Calculated results with some random noise added

At the approximate HSE06 level, the N_O–S_O complex in alpha-quartz SiO2 (space group P3221) shows a (1+/0) charge transition level above the VBM of 3.06 eV. At the approximate HSE06 level, the B_Ga–Ga_As complex in ZB GaAs (remark: B_Ga–Ga_As can rearrange into a lower defect) shows a (1+/0) charge transition level above the VBM of 0.27 eV. At the approximate HSE06 level, the Si_Al–H_i complex in α-Al2O3 shows a (2+/0) charge transition level above the VBM of 4.84 eV. According to approximate HSE06, La_i migration in rocksalt MgO (3+ charge state) (remark: In r2SCAN a form with the displaced host atom further from the guest, or the host further rearranged, lies up to 0.9 eV below the lowest compact form; The r2SCAN search in 128 sites also met a path whose top is at only about 2.7 eV) has a three-dimensional migration energy of 4.68 eV. According to approximate HSE06, the C_Si–F_i complex in 4H-SiC (space group P63mc) (remark: the host may rearrange around C_Si–F_i(+1); C_Si–F_i can rearrange into a lower defect) has a pairing energy (positive = bound) for Fermi level in the middle of the gap of -0.3 eV. According to approximate HSE06, Sn_i migration in β-Ga2O3 (4+ charge state) (remark: r2SCAN's barrier changed by +0.36 eV from the smaller supercell to the larger, so it may not be converged in the cell's size; In r2SCAN a form with the displaced host atom further from the guest, or the host further rearranged, lies up to 0.5 eV below the lowest compact form) has a migration energy (Em) parallel to [0 0 1] of 1.29 eV. At the approximate HSE06 level, the F_N–Ge_Ga complex in alpha-GaN shows a (3+/1+) charge transition level below the CBM of 2.27 eV. According to approximate HSE06, the Si_Ge–Y_Ge complex in alpha-quartz GeO2 (remark: Si_Ge–Y_Ge can rearrange into a lower defect; Y_Ge can rearrange into a lower defect) has a pairing energy (positive = bound) for Fermi level in the middle of the gap of 0.22 eV. At the approximate HSE06 level, the Mg_B–Si_B complex in h-BN shows a pairing energy (positive = bound) for (Mg_B-Si_B)^{×} from Mg_B′ + Si_B^{•} of 1.53 eV. At the approximate r2SCAN level, Cu_i migration in zincblende GaSb (1+ charge state) shows a three-dimensional migration energy of 0.64 eV. According to approximate HSE06, the Nb_Hf–N_i complex in m-HfO2 (remark: Nb_Hf–N_i(-2) can rearrange into a lower defect; Nb_Hf–N_i(-3) can rearrange into a lower defect; Nb_Hf–N_i can rearrange into a lower defect) has a (2-/3-) charge transition level below the CBM of 1.06 eV. According to approximate HSE06, Sc on Al's site next to Zr on Al's site in wurtzite AlN (space group P63mc) has a pairing energy (positive = bound) for Fermi level in the middle of the gap of -0.14 eV. At the approximate r2SCAN level, Pt migration by the interstitial mechanism in SnO (space group P4/nmm) (tetragonal, charge 0) shows an energy barrier for migration within the (0 0 1) plane of 0.69 eV. At the approximate HSE06 level, F on O's site next to N on O's site in rhombohedral LaAlO3 (space group R-3c) shows a pairing energy (positive = bound) for Fermi level at the valence band maximum of -0.32 eV. According to approximate HSE06, Sn on C's site next to interstitial H in C (space group Fd-3m) has a pairing energy (positive = bound) for (Sn_C-H_i)^{•} from Sn_C^{×} + H_i^{•} of 0.89 eV. According to approximate HSE06, In_i migration in hexagonal La2O3 (1+ charge state) has an energy barrier for migration within the (0 0 1) plane of 0.88 eV. According to approximate HSE06, the Hf_Zr–Si_Zr complex in baddeleyite (ZrO2) (remark: some electrons of Hf_Zr–Si_Zr(-2) may be the host's own; some electrons of Si_Zr(-2) may be the host's own) has a pairing energy (positive = bound) for (Hf_Zr-Si_Zr)′′ from Hf_Zr^{×} + Si_Zr′′ of -0.05 eV. According to approximate HSE06, Ca on Y's site next to a vacancy of Y in cubic Y2O3 (space group Ia-3) (remark: the host may rearrange around Ca_Y–v_Y(+1); the host may rearrange around Ca_Y–v_Y(0)) has a (1+/0) charge transition level above the VBM of 0.2 eV. At the approximate r2SCAN level, Zn_i migration in diamond-cubic Si (neutral charge state) shows a three-dimensional migration energy of 1.17 eV. At the approximate r2SCAN level, B_i migration in ordered ferroelectric Hf0.5Zr0.5O2 (3+ charge state) shows a migration energy (Em) parallel to [1 0 0] of 0.91 eV. At the approximate HSE06 level, the N_O–Ti_Hf complex in zircon-type HfSiO4 shows a pairing energy (positive = bound) for (N_O-Ti_Hf)′ from N_O′ + Ti_Hf^{×} of 0.74 eV. At the approximate HSE06 level, the Al_Si–V_O complex in zircon-type ZrSiO4 shows a pairing energy (positive = bound) for (Al_Si-V_O)^{••} from Al_Si^{×} + V_O^{••} of 1.12 eV. According to approximate r2SCAN, P_i migration in zincblende ZnTe (1- charge state) (remark: The final single points moved r2SCAN's barrier by -0.15 eV, so it depends on the k-points, or on which electronic state a run finds) has a migration barrier at least along [1 0 -1] of 0.9 eV. According to approximate r2SCAN, C_i migration in fcc Ir has a three-dimensional migration energy of 1.27 eV. At the approximate HSE06 level, the Mg_Si–Mg_Si complex in beta-Si3N4 (remark: the host may rearrange around Mg_Si–Mg_Si(0); the host may rearrange around Mg_Si–Mg_Si(-1)) shows a (0/1-) charge transition level above the VBM of 0.97 eV. According to approximate r2SCAN, O_i migration in bcc Mo has a three-dimensional migration energy of 0.19 eV. At the approximate HSE06 level, the O_P–V_Ga complex in cubic GaP (remark: v_Ga can rearrange into a lower defect) shows a pairing energy (positive = bound) for (O_P-V_Ga)′′ from O_P^{•} + V_Ga′′′ of 2.43 eV. According to approximate HSE06, C on As's site next to Zn on Ga's site in CuAu-I ordered InGaAs2 (space group P-4m2) (an ordered alloy) (remark: at or just beyond a band edge in HSE06) has a (1-/2-) charge transition level above the VBM of -0.24 eV. At the approximate HSE06 level, the C_Si–H_i complex in zincblende Si0.5Ge0.5 (alloy with ordered site occupancy) (remark: C_Si–H_i(+1) can rearrange into a lower defect; C_Si–H_i can rearrange into a lower defect) shows a (1+/0) charge transition level above the VBM of -0.13 eV. According to approximate r2SCAN, Li migration by the interstitial mechanism in CdTe (space group F-43m) (zinc-blende, charge +1) has a three-dimensional migration energy of 0.7 eV. According to approximate HSE06, N on P's site next to P on In's site in zinc-blende InP (space group F-43m) has a pairing energy (positive = bound) for neutral pair from neutral constituents of 0.63 eV. According to approximate HSE06, B on Ge's site next to Ga on Ge's site in diamond-cubic Ge (space group Fd-3m) has a pairing energy (positive = bound) for (B_Ge-Ga_Ge)′′ from B_Ge′ + Ga_Ge′ of -0.36 eV.